Estimates for ideal, clean interfaces

compound & method & remark & interface separation energy [J/m^2] \\
\hline
orthorhombic Bi2TeO6 (010) grown on cubic C (110) & ML-estimated r2SCAN+rVV10 & - & 2.49 \\
tetragonal Hf3Si2 (100) grown on orthorhombic Ta3N5 (001) & ML-estimated r2SCAN+rVV10 & this method failed a lab check: work of separation & 2.95 \\
tetragonal Y2BiO2 (001) grown on orthorhombic ZrPtGe (001) & ML-estimated r2SCAN+rVV10 & - & 2.59 \\
Cmcm TiSi2(010) on I4/mmm TiGa3(001) & ML-estimated r2SCAN+rVV10 & - & 3.2 \\
monoclinic TiO (001) grown on tetragonal NbAs (001) & ML-estimated r2SCAN+rVV10 & - & 2.95 \\
Pm-3m Pd3Sn(110) on P4/mbm V3B2(100) & ML-estimated r2SCAN+rVV10 & - & 4.54 \\
cubic LaBi (100) grown on orthorhombic GeSe (100) & ML-estimated r2SCAN+rVV10 & this method failed a lab check: work of separation & 0.67 \\
F-43m YNiBi(110) on Fm-3m Mg2Ge(110) & ML-estimated r2SCAN+rVV10 & - & 1.88 \\
cubic RbCl (110) grown on monoclinic In2Si2O7 (010) & ML-estimated r2SCAN+rVV10 & - & 1.11 \\
tetragonal TiAl (001) grown on orthorhombic Ni2Si (101) & ML-estimated r2SCAN+rVV10 & - & 4.57 \\
Pm-3m YPt3(100) on Pmmn Cu3Al(001) & ML-estimated r2SCAN+rVV10 & - & 3.85 \\
hexagonal Ti3AlC2 (0001) grown on cubic LuRh2 (110) & ML-estimated r2SCAN+rVV10 & - & 4.66 \\